Please note that all values here are machine-learned estimates of the indicated method's results, not actual calculations or measurements. Some random noise has been added.

Result for a substitutional zinc atom at the interface that SiGe(100) forms with alpha-FeSi2 (remark: an idealized interface), ML-DFT-r2SCAN level, segregation energy (dopant energy at the best interface site minus that inside the semiconductor): -1.5 eV.
For palladium at an interstitial site at the interface of ZrSi2 (C49) on SiGe(100) (remark: an idealized interface), the segregation energy expected from ML-DFT-r2SCAN is -1.60 eV.
For a vacancy with one Zn and three Se on neighbouring lattice sites in α-germanium, the total binding energy (fully separated minus clustered, neutral charge states throughout) expected from ML-DFT-HSE06 is 7.02 eV.
Result for Ti_Mo-Na_i in 2H-molybdenum disulphide, ML-DFT-HSE06 level, binding energy (positive if they attract) (between neutral defects): about 1.4 eV.
The predicted segregation energy for one sulfur atom in place of a host Si atom at the interface of Nb3Ge on Si(111) (remark: an idealized interface), using ML-DFT-r2SCAN, is -2.1 eV.
For the HfSi2/SiGe(100) heterointerface hosting the Nb_i defect (remark: an idealized interface), we find the ML-DFT-r2SCAN segregation energy to be -2.4 eV.
System: a single boron atom replacing Si at an interface site in the Zr5Ge3/Si(111) stack (remark: an idealized interface); functional: ML-DFT-r2SCAN; segregation energy (minimum dopant energy over interface sites minus its energy within the semiconductor): -0.86 eV.
For W at an interstitial site next to Zr at an interstitial site (Wᵢ–Zrᵢ) in A-La₂O₃, the binding energy Eb for neutral defects (positive = bound) expected from ML-DFT-HSE06 is about 0.53 eV.
